Surrogate-model predictions

Pm-3m CuAu3(111) on Pbcm PbO(100)
functional: surrogate r²SCAN+rVV10
remark: this method failed a lab check: work of separation
work of separation: 0.63 J/m²

hexagonal NbN(10-10)/hexagonal Mo2GaC(10-12) stack
functional: surrogate r²SCAN+rVV10
work of separation: 2.67 J/m²

cubic AlAs(110)/tetragonal CuAlSe2(103) stack
functional: surrogate r²SCAN+rVV10
work of separation: 0.71 J/m²

cubic Lu2O3(100)/trigonal Rb2PtC2(10-10) stack
functional: surrogate r²SCAN+rVV10
work of separation: 0.61 J/m²

cubic ZrRu(110)/tetragonal MgF2(110) stack
functional: surrogate r²SCAN+rVV10
remark: this method failed a lab check: work of separation
work of separation: 1.04 J/m²

P-6m2 MoP(10-11) on I4/m Ti5Te4(100)
functional: surrogate r²SCAN+rVV10
work of separation: 1.34 J/m²

γ′-Cu3Al(100)/cubic SrTl(111) stack
functional: surrogate r²SCAN+rVV10
work of separation: 1.79 J/m²

CsCl-type PrHg(111)/pyrite-type PdSb2(111) stack
functional: surrogate r²SCAN+rVV10
work of separation: 2.65 J/m²

Cmmm Nb5B6(010) on P-6m2 TaN(10-10)
functional: surrogate r²SCAN+rVV10
work of separation: 3.76 J/m²

I4/mmm WSi2(001) on P6/mmm NbAu2(11-20)
functional: surrogate r²SCAN+rVV10
work of separation: 3.56 J/m²

Pd(111)/GeO2(110) (rutile structure)
functional: surrogate r²SCAN+rVV10
remark: this method failed a lab check: a work of adhesion's change between two substrates
work of separation: 1.09 J/m²

cubic Mo3Si(110)/hexagonal Nb3S4(10-10) stack
functional: surrogate r²SCAN+rVV10
work of separation: 2.58 J/m²

Fddd Ag2SO4(011) on Pnma LaRhO3(001)
functional: surrogate r²SCAN+rVV10
work of separation: 1.35 J/m²

cubic InAs(110)/cubic CuCl(110) stack
functional: surrogate r²SCAN+rVV10
work of separation: 0.43 J/m²

Pnma LaFeO3(100) on F-43m CdSe(110)
functional: surrogate r²SCAN+rVV10
work of separation: 0.69 J/m²

cubic Co2MnSi(111)/tetragonal Ta5Ge3(110) stack
functional: surrogate r²SCAN+rVV10
work of separation: 4.63 J/m²